Note: every value here is a machine-learned estimate of the named method's result; none was calculated or measured. Some random noise has been added.

For a system consisting of the Al-on-Ge substitution at the boundary between Ge(001) and a film of Pt3Si (cementite type) (remark: an idealized interface), the ML-estimated r2SCAN bulk-to-interface segregation energy is about -1.0 eV.
Using ML-estimated r2SCAN, we find that the interfacial dopant segregation energy for the Mn interstitial at the Si(111) face beneath a layer of Pt (remark: an idealized interface) is -1.9 eV.
As for the Cr_i defect in the interfacial region of GdSi2/Si(001) (remark: an idealized interface), the segregation energy per atom (most stable interface position minus a position inside the semiconductor) with ML-estimated r2SCAN comes out at -1.94 eV.
Density functional theory with ML-estimated r2SCAN puts the interface segregation energy for the Na_i defect at an interface site in the Lu3Si5/Ge(110) stack (remark: an idealized interface) at about -0.83 eV.
The ML-estimated r2SCAN value of the dopant segregation energy (best interface site relative to the semiconductor interior, negative if the interface is preferred) for an interface between PtGa2 (fluorite type) and Ge(111) containing a substitutional Sb atom (remark: an idealized interface) is -1.5 eV.
Using ML-estimated r2SCAN, we find that the best-site segregation energy (interface minus semiconductor interior) for S on a host lattice site at the LaRh2/SiGe(001) interface (remark: an idealized interface) is -2.44 eV.
The ML-estimated r2SCAN prediction for the segregation energy per dopant atom of substitutional Zn located at the Si(111)/Mo3Si (A15) boundary (remark: an idealized interface) is -1.63 eV.
The ML-estimated r2SCAN prediction for the solute segregation energy (energy with the dopant at its preferred interface site less that with it in the semiconductor) of Zn on the Si sublattice at the interface between V and Si(110) (remark: an idealized interface) is about -2.2 eV.
Property: interfacial segregation energy (energy at the preferred interface site, taking the semiconductor interior as zero); system: substitutional Zn on the Si site at the Si(110) face beneath a layer of LaGa2 (remark: an idealized interface); ML-estimated r2SCAN value: -1.9 eV.
ML-estimated r2SCAN predicts the interfacial segregation energy (energy at the preferred interface site, taking the semiconductor interior as zero) for the Na_i defect at the junction of amorphous HfTiO4 and Si(001) (remark: an idealized interface; a learned potential made the glass) to be -3.7 eV.
The ML-estimated r2SCAN number for the segregation energy per dopant atom of an extra Co atom between lattice sites where RhGe meets Si(001) (remark: an idealized interface) is -1.8 eV.
The bulk-to-interface transfer energy (dopant energy at the best interface site minus that in the semiconductor) for the Ti_i defect at the interface that Si(110) forms with V (remark: an idealized interface), according to ML-estimated r2SCAN, is -2.1 eV.
This section concerns the IrSi/SiGe(110) heterointerface hosting the Ag interstitial (remark: an idealized interface), whose segregation energy in ML-estimated r2SCAN is -2.1 eV.
Estimated minimum segregation energy (interface minus semiconductor interior, at the most favourable site) for interstitial H at the Ge(111) face beneath a layer of CuSe2 (remark: an idealized interface) (ML-estimated r2SCAN): -0.40 eV.
ML-estimated r2SCAN | Zn substituting for Si at the junction of LaSn3 (relaxed from COD 5910073) and Si(110) (remark: an idealized interface) | segregation energy (dopant energy at the best interface site minus that inside the semiconductor) | about -2.7 eV
